Within an ML model of the bands' velocities (r2SCAN, with PBEsol's spin-orbit correction), monoclinic FeMoPd7Pt7 (space group Pm, #6) is found to have a plasma energy ħω_p (r2SCAN) of 3.37 eV.

cubic Cu3MnSe4 (space group P-43m, #215) was studied in ML-r²SCAN, where its ħω_p equals 2.23 eV.

Within ML-r2SCAN+rVV10, Ta3NbSe2 (space group P4mm) is found to have a ħω_p of 3.23 eV.

Nb3Co5V2 (space group P-62m) was studied in ML-r²SCAN, where its ħω_p equals 2.00 eV.

Within ML-r²SCAN, tetragonal Sc4NiAg (space group P4/mcc, #124) is found to have a ħω_p of 2.11 eV.

hexagonal ZnCr2Ga2CuS8 (space group P-6m2, #187) was studied in ML-r2SCAN, from the Fermi surface, where its average plasma frequency equals 0.93 eV.

cubic La3Te4 (space group I-43d, #220) was studied in ML-r2SCAN+rVV10, where its ħω_p equals 1.99 eV.

Within ML-r²SCAN, monoclinic Sc9Zn4Cu6Au8 (space group Pm, #6) is found to have a ħω_p of 3.15 eV.